Machine-learning estimates, not calculations

With surrogate r²SCAN+rVV10, we obtain for Ta2Ni(211) covered by Rh(110) a work of separation W_sep of 6.26 J m⁻².
Calculations on SrAu2O4(100) covered by Co2Si(001) with surrogate r²SCAN+rVV10 (remark: this method failed a lab check: work of separation) yield a work of separation W_sep of 3.07 J m⁻².
Calculations on Si2N2O(100) covered by Ir2P(110) with surrogate r²SCAN+rVV10 (remark: this method failed a lab check: work of separation) yield a work of separation W_sep of 2.32 J m⁻².
With surrogate r²SCAN+rVV10, we obtain for Pd(001) on C-ended Ti3AlC(001) (antiperovskite structure) (remark: this method has passed no lab check, and failed one on pairs that react) a work of separation W_sep of 4.08 J m⁻².
With surrogate r²SCAN+rVV10, we obtain for Ir2Si(100) covered by CuSe2(010) a work of separation W_sep of 2.28 J m⁻².
With surrogate r²SCAN+rVV10, we obtain for ScSe(100) covered by PrHg(111) a work of separation W_sep of 1.13 J m⁻².
With surrogate r²SCAN+rVV10, we obtain for Pnnm FeP2(010) on Pmc21 AlInN2(010) [wurtzite (10-10)] a work of separation W_sep of 1.88 J m⁻².
Calculations on Fm-3m Ir(100) on Pnnm CuSe2(101) with surrogate r²SCAN+rVV10 yield a work of separation W_sep of 3.14 J m⁻².
With surrogate r²SCAN+rVV10, we obtain for PtGe(001) covered by Be(0001) a work of separation W_sep of 2.17 J m⁻².
With surrogate r²SCAN+rVV10, we obtain for TlF(100) covered by Ca2AsI(0001) a work of separation W_sep of 0.17 J m⁻².
Calculations on Mo(100) covered by ThN(100) with surrogate r²SCAN+rVV10 yield a work of separation W_sep of 2.92 J m⁻².
With surrogate r²SCAN+rVV10, we obtain for HoMg(100) covered by TaGe2(10-11) a work of separation W_sep of 3.04 J m⁻².